1. PrZr3F15 (space group R3m): ML-DFT (r2SCAN) electron effective mass 15.4 electron masses
2. Sn(100) on BeAl2O4(101) (olivine structure): ML-r²SCAN+rVV10 (remark: this method failed a lab check) work of separation 0.63 J/m²
3. monolayer α-In2Se3 (octahedral In down) on Bi(01-12): ML-r²SCAN+rVV10 with HSE06 band edges (remark: this method failed a lab check) electron barrier -0.43 eV
4. Ag2CdSiTe2Se2 (space group C2), La on Se's site, in the growth that favours it most: ML-r²SCAN+rVV10 with HSE06 band edges (remark: further charges may be stable) formation energy with Fermi level in mid gap 2.85 eV
5. ScCoO4 (space group Pmmm): ML-DFT (r2SCAN) shear modulus 83 GPa
6. magnesium antimonate (space group P3): ML-hybrid DFT (HSE06) estimated band gap 3.67 eV
7. EuCoSbH2 (space group P63/mmc): ML-DFT (r2SCAN) formation energy -0.52 eV per atom
8. ScMgZnAl (space group F-43m): ML-DFT (r2SCAN) shear modulus 50 GPa
9. NaLi3SiO4 (space group I41/a), Ca_Na: ML-r²SCAN with HSE06 band edges (remark: further charges may be stable) transition level above valence band (+1/0) 5.97 eV
10. Ag7AuSeF14 (space group P2/m): ML-DFT (r2SCAN) plasma frequency 0.64 eV
11. Mn2CuPd (space group P4/mmm), (101) surface: ML-DFT (r2SCAN) adsorption energy of O by r2SCAN -0.96 eV
12. Si0.21875Ge0.78125/Al0.8125Ga0.1875As on Si(001): ML-HSE06+SOC (remark: this method failed a lab check) electron barrier from the first layer into the second -0.07 eV
13. Al2O3-SnO2-In2O3-Ga2O3 glass (28.5 mol% Al2O3, 9.5 mol% In2O3 and 8 mol% Ga2O3, balance SnO2): ML-r²SCAN+rVV10 (remark: a learned potential made the glass) Young's modulus 138 GPa
14. RaTc2O8 (space group C2/m), Ra_Tc, in the growth that favours it most: ML-r²SCAN with HSE06 band edges (remark: further charges may be stable) formation energy with Fermi level in mid gap 5.57 eV
15. amorphous Si73Al19Sc8 oxynitride with 37% N: ML-hybrid DFT (HSE06) (remark: a learned potential made the glass) estimated gap with tail states 4.24 eV
16. gadolinium thiophosphate (space group I41/acd), at 300 K: ML-r²SCAN+rVV10 isotopically pure lattice thermal conductivity 1.74 W/(m K)
17. Te0.81Al0.16Na0.03O1.875 glass: ML-r²SCAN+rVV10 (remark: a learned potential made the glass) density 5.20 g/cm³
18. Y29Sc4In7N40 (space group Pm): ML-DFT (r2SCAN) shear modulus 88 GPa
19. PuRe2OsPdCl15 (space group P-1): ML-hybrid DFT (HSE06) estimated band gap 1.28 eV
20. Sr7Mn7O20 (space group C2): ML-r²SCAN+U hole mass 15.2 m_e
21. UIrGa5 (space group P4/mmm): ML-DFT (r2SCAN) plasma frequency 3.17 eV
22. Sr2Pd4Zn3Al (space group P-4m2): ML-DFT (r2SCAN) plasma frequency 4.60 eV
23. SrHg(110) [Pm-3m] on top of Bi2Al4O9(010) [Pbam], coincidence cell 4: ML-r²SCAN+rVV10 with HSE06 band edges (remark: this method failed a lab check) electron barrier 0.44 eV
24. HgAl2Se4 (space group I-4): ML-DFT (r2SCAN) electronic permittivity by r2SCAN 6.37
25. Y6RuRh5 (space group Cmmm): ML-DFT (r2SCAN) bulk modulus 119 GPa
26. 1L-BiOCl supported on titanium diselenide: ML-r²SCAN+rVV10 with HSE06 band edges (remark: this method failed a lab check) electron barrier 0.79 eV
27. GdBr3O9 (space group P21/c): ML-hybrid DFT (HSE06) estimated band gap 5.65 eV
28. monolayer MoTe2 on MoSi2(110): ML-r²SCAN+rVV10 unrelaxed work of separation 0.92 J/m²
29. ZnPdSeO6 (space group P-31c): ML-hybrid DFT (HSE06) electronic permittivity 5.50
30. TiO2-PbO glass (46 mol% PbO, balance TiO2): ML-DFT (r2SCAN) (remark: a learned potential made the glass) static dielectric constant 26.7
31. Ir2Te3 (space group R-3m): an ML model of a sum over the Fermi surface (r²SCAN on LDA's structure, without spin-orbit coupling) mean plasma frequency 2.64 eV
32. Tl2Sb3Te6 (space group I4/mmm), neutral V_Tl, Tl-rich: ML-r²SCAN+rVV10 formation energy 0.63 eV